Estimates, from a fitted model

Columns: ML-estimated total thermal conductivity [W/(m K)]; ML-estimated highest optical phonon frequency [cm⁻¹]; ML-estimated Debye temperature [K]; ML-estimated average atomic volume [Å³]; ML-estimated melting point [kelvins]
MoTe | 7.1 253 186 22.7 1443
MnZr$_2$O$_5$ | 4.3 719 503 12.69 2159
K9SbTe6 | 0.65 181 145 40.1 981
NbDy$_5$O$_{10}$ | 1.4 779 421 13.49 2425
BBrO (P4/nmm) | 4.9 1646 205 20.7 463
CoSbPt | 14 223 255 16.25 1314
GeTi$_{0.01}$Te$_{0.85}$S$_{0.15}$ | 1.1 216 213 26.4 823
Cd$_{0.7}$Mn$_{0.3}$Te (F$\bar{4}$3m, #216) | 1.9 177 157 33.0 1177
ZrS$_{1.9}$Se$_{0.1}$ | 5.7 339 274 22.7 1580
Cu$_3$NbS$_{3.82}$Se$_{0.18}$ | 3.5 433 289 20.4 1404
Sc$_{0.98}$Tm$_{0.02}$BiO$_3$ (R$\bar{3}$c, #167) | 1.8 673 362 13.50 1713
VMnSe$_3$ | 1.9 288 223 20.0 1226
AgSbSeO (P4/nmm, #129) | 0.66 424 223 18.44 999
CuPtS2 (I-42d) | 6.5 367 257 17.65 1188
K2Si2HgBr12 | 0.34 469 119 33.2 496
Mg$_4$B$_6$O$_{12}$Te | 10 1137 691 10.49 1633
Ag$_5$RbTe$_3$ | 0.19 165 136 26.7 1039
GdYCd$_2$SbPd | 13 191 214 23.2 1393
Ta$_3$YO$_9$ | 2.4 923 471 12.13 2181
AuSbSCl$_2$ | 0.67 388 145 25.2 619
Y$_2$Te$_3$ | 1.7 178 207 33.5 1798
Ag$_9$RbTe$_5$ | 0.20 173 138 25.3 1090
Cd$_{0.32}$Mn$_{0.68}$Te | 1.7 192 162 31.1 1262
Cd$_{0.94}$Mg$_{0.06}$ | 59 151 189 21.7 590
Zr$_{1.12}$Ir$_{0.98}$Sb$_{0.72}$In$_{0.18}$ (F$\bar{4}$3m, #216) | 5.1 236 259 20.0 2033
Ga$_{0.98}$In$_{0.02}$S | 8 368 246 21.7 1222
PtDySb$_2$ | 11 180 210 23.0 1658
BaCdC$_2$O$_6$ | 2.1 1420 331 13.27 1336
Tl3GaTe3 | 0.40 183 119 32.2 792
Ho$_{1.96}$Ni$_{0.04}$O$_3$ | 7.1 619 397 14.68 2652
Bi$_2$CaTe$_4$ | 1.0 153 173 33.3 1070
Al1.63Fe0.37O3 (C2/m) | 9 835 820 9.65 1978